Rough figures, taken from calculations and perturbed at random

When the Ag interstitial carrying total charge +1 in Hf0.5Zr0.5O2 in hafnia's polar orthorhombic form, with Hf and Zr in alternate (001) planes is calculated with approximate HSE06, the migration barrier (along [1 0 0]) is 0.71 eV.
When Ga on Ti moving with a neighbouring V_Ti [-5] in rutile TiO2 is calculated with approximate HSE06 (remark: The guest and the vacancy have formal charges of one sign, so they may repel, and be kept together only by the definition), the migration barrier (within the (0 0 1) plane) is 2.01 eV.
When the Mg_Ta–V_Ta complex in rock-salt TaC is calculated with approximate r2SCAN (remark: The lowest form has the vacancy as far from the guest as the definition allows, so they may repel, and be kept together only by the definition), the migration barrier (in all three dimensions) is 5.41 eV.
We ran approximate r2SCAN on interstitial Fe with charge +1 in Ge (diamond-cubic, unpaired electrons: 3) (remark: The search reached its limit of time before it had tried every likely hop, so a lower path is likelier than usual) and found that its activation energy for migration (in all three dimensions) is 0.16 eV.
When C hopping via vacancies in BN (P63/mmc) (hexagonal, on N's site, paired with a vacancy of N, charge 0) is calculated with approximate r2SCAN, the energy barrier for diffusion (excluding formation) (in all three dimensions) is 5.54 eV.
We ran approximate r2SCAN on vanadium migration by the interstitial mechanism in In2O3 (Ia-3) (bixbyite, charge +3, unpaired electrons: 2) and found that its E$_{m}$ (3D) is 1.6 eV.
We ran approximate r2SCAN on Cr_int^+1 in SiC (F-43m) (3C, unpaired electrons: 5) and found that its migration enthalpy (in all three dimensions) is 2.93 eV.
When interstitial molybdenum diffusion in Al2O3 (C2/m) (θ-phase, charge +2, unpaired electrons: 2) is calculated with approximate HSE06, the migration energy (along [0 1 0]) is 0.66 eV.
When the 0 state of interstitially diffusing Sn in CaF2 (Fm-3m) (fluorite-type) is calculated with approximate r2SCAN (remark: r2SCAN's barrier changed by -0.34 eV from the smaller supercell to the larger, so it may not be converged in the cell's size), the migration barrier (in all three dimensions) is 1.02 eV.
We ran approximate HSE06 on the 0 state of Mn_i in GaP (zinc-blende, unpaired electrons: 3) and found that its activation energy for migration (in all three dimensions) is 0.4 eV.
When the Ge_Co–V_Co complex in fluorite-type CoSi2 is calculated with approximate r2SCAN (remark: In r2SCAN the search met a form with two or more host atoms on other elements' sites, 1.7 eV under the path's top), the migration barrier (in all three dimensions) is 3.11 eV.
We ran approximate r2SCAN on interstitial F diffusion in MgO (Fm-3m) (rock-salt, charge -1) and found that its hopping barrier for long-range diffusion (in all three dimensions) is 1.02 eV.
We ran approximate HSE06 on Mg(Y) diffusing via V(Y) [-4] in Y2O3 (Ia-3) (bixbyite) (remark: The guest and the vacancy have formal charges of one sign, so they may repel, and be kept together only by the definition) and found that its migration energy (in all three dimensions) is 2.24 eV.
We ran approximate r2SCAN on the interstitial Ru atom [+1] in LaAlO3 (R-3c) (rhombohedral, unpaired electrons: 1) and found that its migration barrier (in all three dimensions) is 2.62 eV.
When He(i) in Cu (Fm-3m) (fcc) is calculated with approximate r2SCAN, the activation energy for migration (in all three dimensions) is 0.04 eV.
When mobile interstitial Si carrying total charge 0 in ZnS (zinc-blende) is calculated with approximate HSE06 (remark: At the highest saddle the closed shell isn't the lowest electronic state), the migration energy (in all three dimensions) is 1.06 eV.
We ran approximate r2SCAN on tellurium migration by the vacancy mechanism in InGaAs2 (P-4m2) (ordered zinc-blende, on As's site, paired with a vacancy of As, charge +2) (remark: The guest and the vacancy have formal charges of one sign, so they may repel, and be kept together only by the definition; In r2SCAN, at the highest saddle, a mostly filled level lies 0.22 eV above the host's conduction edge, so with that method's gap the defect may not hold this charge there) and found that its kinetic barrier to long-range diffusion (within the (0 0 1) plane) is 2.55 eV.
We ran approximate r2SCAN on the Ge_Nb–V_Nb complex in Nb (bcc) and found that its migration enthalpy (in all three dimensions) is 0.97 eV.
When diffusing Br interstitials carrying total charge +1 in Si (Fd-3m) (diamond-cubic) is calculated with approximate HSE06 (remark: The program warned of excitonic_instability at the lowest form or on the highest hop, so an electronic state may not be the lowest; At the highest saddle the closed shell isn't the lowest electronic state; If the spin changes on the way, to 2 unpaired electrons, the barrier in r2SCAN in the smaller cell could be as low as 1.60 eV), the migration enthalpy (in all three dimensions) is 2.05 eV.
When N_O bound to a nearest-neighbour O vacancy in charge state +1 in SrTiO3 (I4/mcm) (tetragonal) is calculated with approximate HSE06 (remark: The test that the top is a first-order saddle didn't settle), the long-range migration barrier (in all three dimensions) is 1.07 eV.
We ran approximate r2SCAN on Co migration by the interstitial mechanism in Ga2O3 (C2/m) (β-phase, charge +3) (remark: r2SCAN's barrier changed by -0.31 eV from the smaller supercell to the larger, so it may not be converged in the cell's size; At the highest saddle the closed shell isn't the lowest electronic state; If the spin changes on the way, to 4 unpaired electrons, the barrier in r2SCAN in the smaller cell could be as low as 1.05 eV; In r2SCAN, in the smaller cell, this record's own spin lies at only 0.96 eV at the highest saddle of the path with 4 unpaired electrons; If the spin changes on the way, to 2 unpaired electrons, the barrier in r2SCAN could be as low as 0.83 eV; If the spin changes on the way, to 2 unpaired electrons, the barrier in HSE06 could be as low as 0.78 eV; In r2SCAN, in the smaller cell, this record's own spin lies at only 0.80 eV at the highest saddle of the path with 2 unpaired electrons) and found that its energy barrier for diffusion (excluding formation) (along [0 1 0]) is 2.04 eV.
We ran approximate r2SCAN on the +1 state of Br atom at an interstitial site in La2O3 (hexagonal) and found that its migration barrier (within the (0 0 1) plane) is 2.45 eV.
We ran approximate r2SCAN on Al migration by the interstitial mechanism in ZnTe (F-43m) (zinc-blende, charge +3) (remark: In r2SCAN a form with the displaced host atom further from the guest, or the host further rearranged, lies up to 0.5 eV below the lowest compact form) and found that its energy barrier for diffusion (excluding formation) (in all three dimensions) is 0.51 eV.
We ran approximate r2SCAN on Cl substituting O and migrating via a O vacancy in the +1 charge state in HfSiO4 (I41/amd) (zircon-type) (remark: At the highest saddle the closed shell isn't the lowest electronic state) and found that its long-range migration barrier (in all three dimensions) is 4.05 eV.
We ran approximate r2SCAN on Si_i, q = 0 in litharge-type SnO (remark: In r2SCAN a form with the displaced host atom further from the guest, or the host further rearranged, lies up to 0.2 eV below the lowest compact form; In r2SCAN, at the lowest form, the triplet lies only +0.07 eV from the closed shell before it relaxes, and no path was calculated in it) and found that its migration barrier (within the (0 0 1) plane) is 1.72 eV.
When Ga on the Ti site paired with a Ti vacancy in rock-salt TiN is calculated with approximate r2SCAN (remark: The lowest form has the vacancy as far from the guest as the definition allows, so they may repel, and be kept together only by the definition), the migration barrier (in all three dimensions) is 3.71 eV.
We ran approximate r2SCAN on Ga(Al) diffusing via V(Al), q = -3 in AlAs (zinc-blende) and found that its migration energy (in all three dimensions) is 2.05 eV.
When La on interstitial sites with charge +3 in wurtzite ZnO is calculated with approximate r2SCAN (remark: In r2SCAN a form with the displaced host atom further from the guest, or the host further rearranged, lies up to 0.5 eV below the lowest compact form), the diffusion barrier (in all three dimensions) is 1.86 eV.
When Cl interstitial in the -1 charge state in WS2 (P63/mmc) (bulk 2H) is calculated with approximate r2SCAN (remark: r2SCAN's barrier changed by -0.32 eV from the smaller supercell to the larger, so it may not be converged in the cell's size), the migration barrier (within the (0 0 1) plane) is 0.89 eV.
When the +2 state of Zn atom at an interstitial site in Y3Al5O12 (Ia-3d) (garnet) is calculated with approximate r2SCAN, the migration barrier (in all three dimensions) is 1.04 eV.
We ran approximate r2SCAN on Ar(i) in the 0 charge state in SnO2 (P42/mnm) (rutile) and found that its migration barrier (along [0 0 1]) is 0.35 eV.
When Re migration by the vacancy mechanism in Ru (P63/mmc) (hcp, on Ru's site, paired with a vacancy of Ru) is calculated with approximate r2SCAN, the migration barrier (in all three dimensions) is 2.47 eV.